These calculated values have been blurred a little, so none is exact

[approximate r2SCAN] ZnO, interstitial S (Sᵢ) diffusion, q = +2: 2D migration barrier in the (0 0 1) plane = 1.15 eV
[approximate HSE06] GaN, Ge at the Ga position adjacent to P at the N position (Ge(Ga)–P(N)): complex binding energy for neutral defects (energy cost of separating the pair) = 0.36 eV
[approximate HSE06] c-In₂O₃, Al at the In position adjacent to N at the O position (Al(In)–N(O)): (2+/+) CTL above the VBM = 1.6 eV
[approximate HSE06] 4H-SiC (P6₃mc), Cl at the C position adjacent to Sc at the Si position (Cl(C)–Sc(Si)): complex binding energy for Cl(C)[+] + Sc(Si)[-] ⇌ (Cl(C)-Sc(Si))[0] (energy cost of separating the pair) = 1.41 eV
[approximate HSE06] diamond cubic Si (Fd-3m), Ge on Si's site next to S on Si's site: complex binding energy for neutral defects (energy cost of separating the pair) = -0.13 eV
[approximate HSE06] molybdenite (MoS₂) (P6₃/mmc), O at the S position adjacent to a vacant S site (O(S)–Va(S)): complex binding energy for Fermi energy at the valence band edge (energy cost of separating the pair) = 0.02 eV
[approximate HSE06] sinoite (Si₂N₂O), C at the N position adjacent to antisite O on the N sublattice (C(N)–O(N)) (remark: C_N–O_N(0) has rearranged away from the named sites): complex binding energy for C(N)[-] + O(N)[+] ⇌ (C(N)-O(N))[0] (energy cost of separating the pair) = 1.24 eV
[approximate HSE06] low quartz (SiO₂), Zr at the Si position adjacent to F at an interstitial site (Zr(Si)–Fᵢ) (remark: Zr_Si–F_i(+1) can rearrange into a lower defect; Zr_Si–F_i can rearrange into a lower defect; the host may rearrange around Zr_Si–F_i(+1); F_i(+1) can rearrange into a lower defect; F_i can rearrange into a lower defect): complex binding energy for Zr(Si)[0] + Fᵢ[+] ⇌ (Zr(Si)-Fᵢ)[+] (energy cost of separating the pair) = 0.57 eV
[approximate r2SCAN] HfZrO4 (Pc), Ge migration by the interstitial mechanism, ordered ferroelectric, charge 0: energy barrier for migration along [0 0 1] = 1.08 eV
[approximate HSE06] alpha-Al₂O₃ (R-3c), Zr at the Al position adjacent to H at an interstitial site (Zr(Al)–Hᵢ): complex binding energy for Zr(Al)[-] + Hᵢ[-] ⇌ (Zr(Al)-Hᵢ)[2-] (energy cost of separating the pair) = 0.85 eV
[approximate HSE06] Ge, substitutional As adjacent to substitutional B (As(Ge)–B(Ge)): complex binding energy for As(Ge)[+] + B(Ge)[-] ⇌ (As(Ge)-B(Ge))[0] (energy cost of separating the pair) = 0.18 eV
[approximate r2SCAN] orthorhombic NiSi (Pnma), vacancy-mediated Mn diffusion on the Ni sublattice: 3D migration energy barrier Em = 2.16 eV
[approximate HSE06] 2H-WSe₂ (P6₃/mmc), N at the Se position adjacent to a vacant W site (N(Se)–Va(W)) (remark: N_Se–v_W(0) is lower with its parts further apart): (0/-) CTL below the CBM = 1 eV
[approximate r2SCAN] rhombohedral LiTaO₃ (R3c), interstitial Ge (Geᵢ) diffusion, q = +4: 3D migration energy barrier Em = 3.79 eV
[approximate HSE06] rhombohedral LaAlO₃ (R-3c), Hf at the Al position adjacent to a vacant O site (Hf(Al)–Va(O)): complex binding energy for Hf(Al)[+] + Va(O)[0] + 2 e⁻ ⇌ (Hf(Al)-Va(O))[-] (energy cost of separating the pair) = 0.14 eV
[approximate HSE06] monoclinic HfO₂ (P2₁/c), Sc at the Hf position adjacent to Sc at the Hf position (Sc(Hf)–Sc(Hf)): complex binding energy for neutral defects (energy cost of separating the pair) = 0.91 eV
[approximate HSE06] MgO, vacancy-mediated Li diffusion on the Mg sublattice, q = -3 (remark: The guest and the vacancy have formal charges of one sign, so they may repel, and be kept together only by the definition): 3D migration energy barrier Em = 1.19 eV
[approximate HSE06] monoclinic ZrO₂ (P2₁/c), Ca at the Zr position adjacent to Cl at the O position (Ca(Zr)–Cl(O)) (remark: the host may rearrange around Ca_Zr–Cl_O(+2); a lower state of Ca_Zr–Cl_O(+2) may be missing; the host may rearrange around Ca_Zr–Cl_O(+1)): (2+/+) CTL above the VBM = 0.46 eV
[approximate HSE06] beta-Si₃N₄, H at an interstitial site adjacent to H at an interstitial site (Hᵢ–Hᵢ): complex binding energy for Fermi energy at the valence band edge (energy cost of separating the pair) = -0.84 eV
[approximate HSE06] C (Fd-3m), substitutional As adjacent to substitutional O (As(C)–O(C)) (remark: As_C–O_C(-1) is lower with its parts further apart): complex binding energy for As(C)[0] + O(C)[-] ⇌ (As(C)-O(C))[-] (energy cost of separating the pair) = 5.6 eV
[approximate HSE06] c-BN, vacant B site adjacent to H at an interstitial site (Va(B)–Hᵢ): (+/0) CTL below the CBM = 5.2 eV
[approximate HSE06] β-Ga₂O₃ (C2/m), S at the O position adjacent to the Ga self-interstitial (S(O)–Gaᵢ) (remark: S_O–Ga_i(+3) may not be converged): complex binding energy for Fermi energy at mid-gap (energy cost of separating the pair) = 0.51 eV
[approximate HSE06] GaAs, C at the As position adjacent to Mg at the Ga position (C(As)–Mg(Ga)): complex binding energy for Fermi energy at mid-gap (energy cost of separating the pair) = -0.02 eV
[approximate HSE06] wurtzite AlN (P63mc), B on Al's site next to O on N's site: complex binding energy for B(Al)[0] + O(N)[+] ⇌ (B(Al)-O(N))[+] (energy cost of separating the pair) = 0.68 eV